Within ML-r²SCAN+rVV10, glassy ZrO2-Al2O3 (molar ratio 83.7:16.3) (remark: a learned potential made the glass) is found to have a Young's modulus of elasticity of 144 GPa. Within ML-DFT-r2SCAN, melt-quenched amorphous Co75C14P11 (remark: a learned potential made the glass; the modulus is about 15% above a fully relaxed glass's) is found to have a Young's modulus of elasticity of 167 GPa. Within ML-r²SCAN+rVV10, glassy B2O3-SiO2-Al2O3-ZrO2 (molar ratio 25.9:44.9:10.2:19) (remark: a learned potential made the glass) is found to have a Young's modulus of elasticity of 58 GPa. glassy In2O3-CaO-SnO2 (molar ratio 29.9:42.9:27.3) was studied in ML-r²SCAN+rVV10 (remark: a learned potential made the glass), where its Young's modulus of elasticity equals 97 GPa. glassy C34Si66 (2.424 g/cm3) was studied in ML-r²SCAN+rVV10 (remark: a learned potential made the glass), where its Young's modulus of elasticity equals 162 GPa. Within ML-r²SCAN+rVV10, glassy Ga2O3-In2O3-ZnO (29.9 mol% Ga2O3 and 27.6 mol% In2O3, balance ZnO) (remark: a learned potential made the glass) is found to have a Young's modulus of elasticity of 104 GPa. glassy Al49N41H10 (2.984 g/cm3) was studied in ML-r²SCAN+rVV10 (remark: a learned potential made the glass), where its Young's modulus of elasticity equals 317 GPa. Within ML-r²SCAN+rVV10, glassy Sb35Ge27S19Te19 (remark: a learned potential made the glass) is found to have a Young's modulus of elasticity of 30.0 GPa. Within ML-r²SCAN+rVV10, glassy Ge20Se70Te10 (remark: a learned potential made the glass) is found to have a Young's modulus of elasticity of 13.7 GPa. glassy NbO1.44N0.71 was studied in ML-r²SCAN+rVV10 (remark: a learned potential made the glass), where its Young's modulus of elasticity equals 112 GPa. Within ML-r²SCAN+rVV10, glassy ZrO2-Al2O3-TeO2 (molar ratio 61.9:19:19) (remark: a learned potential made the glass) is found to have a Young's modulus of elasticity of 117 GPa. amorphous Al84Te16 oxide was studied in ML-r²SCAN+rVV10 (remark: a learned potential made the glass), where its Young's modulus of elasticity equals 133 GPa. glassy SnO2-In2O3-ZnO (13.6 mol% In2O3 and 13.6 mol% ZnO, balance SnO2) was studied in ML-r²SCAN+rVV10 (remark: a learned potential made the glass), where its Young's modulus of elasticity equals 121 GPa. Within ML-DFT-r2SCAN, amorphous Zr68Ni32 (remark: a learned potential made the glass; the modulus is about 15% above a fully relaxed glass's) is found to have a Young's modulus of elasticity of 73 GPa. Within ML-r²SCAN+rVV10, glassy TiO2-ZrO2-Al2O3-SiO2 (molar ratio 63.5:25:4.2:7.3) (remark: a learned potential made the glass) is found to have a Young's modulus of elasticity of 124 GPa. melt-quenched amorphous Fe46Zr21Co18B15 was studied in ML-DFT-r2SCAN (remark: a learned potential made the glass; the modulus is about 15% above a fully relaxed glass's), where its Young's modulus of elasticity equals 134 GPa.